1. Sn<sub>0.73</sub>W<sub>0.15</sub>Te<sub>0.12</sub>O<sub>2.15</sub> glass: ML-r2SCAN+rVV10 (remark: a learned potential made the glass) formation energy -1.75 eV/atom
2. Sc<sub>5</sub>PbNaO<sub>9</sub> (P2<sub>1</sub>/c, no. 14), Pb-on-Na antisite (PbNa): ML-r2SCAN with HSE06 band edges (remark: further charges may be stable) transition level above valence band (0/-1) 3.65 eV